Machine-learning estimates, not calculations

rutile titanium dioxide, beryllium–strontium complex (Be_i–Sr_Ti) by ML-HSE06 hybrid DFT => binding energy (positive if they attract) (Sr_Ti(-2) + Be_i(+1) → Sr_Ti–Be_i(-1)) 0.15 eV
monoclinic hafnium oxide, manganese–strontium complex (Mn_i–Sr_Hf) by ML-HSE06 hybrid DFT => binding energy (positive if they attract) (Fermi level at mid-gap) 1.31 eV
CdTe (cadmium telluride), tungsten–tungsten complex (W_Cd–W_Cd) by estimated HSE06 hybrid DFT => binding energy (positive if they attract) (W_Cd(0) + W_Cd(+1) → W_Cd–W_Cd(+1)) 0.34 eV
cassiterite (tin dioxide), silicon–aluminum complex (Si_Sn–Al_Sn) by ML-HSE06 hybrid DFT => binding energy (positive if they attract) (Al_Sn(-1) + Si_Sn(0) → Al_Sn–Si_Sn(-1)) 0.07 eV
SiC (F-43m), Cl migration by the vacancy mechanism, 3C, on Si's site, paired with a vacancy of Si, charge -2 by surrogate HSE06 hybrid DFT => migration barrier 4.62 eV
LiTaO3 (lithium tantalate) (No. 161), rhenium diffusing interstitially, rhombohedral, q = +1 by surrogate r2SCAN meta-GGA => migration barrier 1.99 eV
monoclinic ZrO2 (P21/c), In on Zr's site next to interstitial Cr by ML-predicted HSE06 hybrid DFT (remark: shallow levels aren't counted) => transition level above valence band (-1/-2) 4.89 eV
sphalerite (zinc sulfide), chromium–rhenium complex (Cr_i–Re_Zn) by surrogate HSE06 hybrid DFT => binding energy (positive if they attract) (between neutral defects) 0.92 eV
β-gallium oxide (No. 12), barium–silver complex (Ba_Ga–Ag_Ga) by surrogate HSE06 hybrid DFT (remark: shallow levels aren't counted) => transition level above valence band (0/-1) 1.36 eV
InGaZnO4 (IGZO) (No. 10), oxygen–zinc complex (O_i–Zn_Ga), an ordered alloy by estimated HSE06 hybrid DFT (remark: shallow levels aren't counted) => transition level above valence band (0/-1) 1.4 eV
MgO (magnesium oxide), tellurium–phosphorus complex (Te_O–P_O) by surrogate HSE06 hybrid DFT => binding energy (positive if they attract) (P_O(+1) + Te_O(+1) → P_O–Te_O(+2)) 1.75 eV
zircon-type ZrSiO4, phosphorus–hafnium complex (P_Si–Hf_Si) by estimated HSE06 hybrid DFT => binding energy (positive if they attract) (between neutral defects) 0.26 eV
alpha-Al2O3 (R-3c), As on O's site next to Mg on Al's site by estimated HSE06 hybrid DFT => binding energy (positive if they attract) (As_O(+5) + Mg_Al(0) → As_O–Mg_Al(+5)) 2.6 eV
ordered Hf0.5Zr0.5O2 (No. 7), vacancy–copper complex (v_Zr–Cu_Zr), an ordered alloy by ML-estimated HSE06 hybrid DFT => binding energy (positive if they attract) (Cu_Zr(-1) + v_Zr(-1) → Cu_Zr–v_Zr(-2)) 1.15 eV
Y2O3 (yttrium oxide) (No. 206), vacancy-assisted diffusion of substitutional manganese on yttrium sites, bixbyite, q = -3 by ML-r2SCAN meta-GGA => migration barrier 2.31 eV
cubic scandium oxide (No. 206), sodium–vacancy complex (Na_i–v_O) by estimated HSE06 hybrid DFT (remark: shallow levels aren't counted) => transition level above valence band (+3/+2) 3.23 eV
alpha-quartz silica (No. 154), oxygen–nitrogen complex (O_i–N_O) by ML-estimated HSE06 hybrid DFT (remark: shallow levels aren't counted) => transition level below conduction band (+1/0) 5.95 eV
YF3 (yttrium fluoride) (No. 62), hafnium diffusing interstitially, orthorhombic, q = +2 by surrogate r2SCAN meta-GGA => migration barrier 1.78 eV
beta-silicon nitride (No. 176), indium–silver complex (In_Si–Ag_Si) by ML-HSE06 hybrid DFT => binding energy (positive if they attract) (Fermi level at the conduction band's bottom) -1.52 eV
hexagonal germanium dioxide, silicon–beryllium complex (Si_O–Be_Ge) by ML-estimated HSE06 hybrid DFT => binding energy (positive if they attract) (Be_Ge(0) + Si_O(+4) → Be_Ge–Si_O(+4)) 6.55 eV
ZnO (P63mc), Co migration by the interstitial mechanism, wurtzite, charge +1 by ML-predicted HSE06 hybrid DFT => migration barrier 0.74 eV
Cu2O (Pn-3m), Pt migration by the interstitial mechanism, cuprite, charge 0 by ML-estimated HSE06 hybrid DFT => migration barrier 0.85 eV
2H-tungsten disulfide (No. 194), scandium–chlorine complex (Sc_W–Cl_S) by estimated HSE06 hybrid DFT => binding energy (positive if they attract) (between neutral defects) 2.23 eV
zinc-blende InP (F-43m), interstitial C next to interstitial Cu by surrogate HSE06 hybrid DFT (remark: shallow levels aren't counted) => transition level above valence band (+2/+1) 0.2 eV